At the ML-r2SCAN level, amorphous SiO2/HfO2 with an oxide layer of Bi, at 3.6×10¹⁴ cations/cm² (remark: a learned potential made the glass; this method failed a lab check; the HfO2 is largely crystalline) shows a change in threshold voltage of -0.72 V. According to ML-r2SCAN, an amorphous SiO2–HfO2 dielectric stack incorporating a layer of Ba–Sn–O with cation fractions of 75% Ba and 25% Sn (remark: a learned potential made the glass; this method failed a lab check; the HfO2 is largely crystalline) has a change in threshold voltage of -1.10 V. At the ML-r2SCAN level, an amorphous SiO2–HfO2 dielectric stack incorporating a layer of Pr–W–O with cation fractions of 50% Pr and 50% W (remark: a learned potential made the glass; this method failed a lab check; the HfO2 is largely crystalline) shows a change in threshold voltage of -0.38 V. At the ML-r2SCAN level, an amorphous SiO2–HfO2 dielectric stack incorporating a layer of Ca–Zr–O with cation fractions of 50% Ca and 50% Zr (remark: a learned potential made the glass; this method failed a lab check; the HfO2 is largely crystalline) shows a change in threshold voltage of -0.49 V. According to ML-r2SCAN, an amorphous SiO2–HfO2 dielectric stack incorporating a layer of Zr–Tl–O with cation fractions of 75% Zr and 25% Tl (remark: a learned potential made the glass; this method failed a lab check; the HfO2 is largely crystalline) has a change in threshold voltage of -0.35 V. According to ML-r2SCAN, amorphous SiO2/HfO2 with an oxide layer of 50% Dy and 50% Cs (remark: a learned potential made the glass; this method failed a lab check; the HfO2 is largely crystalline) has a change in threshold voltage of -1.16 V. At the ML-r2SCAN level, an amorphous SiO2–HfO2 dielectric stack incorporating a layer of Y–Tm–O with cation fractions of 75% Y and 25% Tm (remark: a learned potential made the glass; this method failed a lab check; the HfO2 is largely crystalline) shows a change in threshold voltage of -0.35 V. At the ML-r2SCAN level, an amorphous SiO2–HfO2 dielectric stack incorporating a layer of Ba–In–O with cation fractions of 75% Ba and 25% In (remark: a learned potential made the glass; this method failed a lab check; the HfO2 is largely crystalline) shows a change in threshold voltage of -1.15 V.